Estimates from a network trained on simulations (not simulated directly).

* SrCa4Al2In2O11 (space group I4/mmm): ML-r²SCAN hole mass 1.19 m_e
* C11H12ClFN2O2 (space group P-1): ML-r2SCAN+rVV10 hole mass 9.9 m_e
* AlUBr6 (space group C2/m): ML-r2SCAN+rVV10 hole mass 9.5 m_e
* K3La2GaMo6O24 (space group Pm): ML-r²SCAN hole mass 14.0 m_e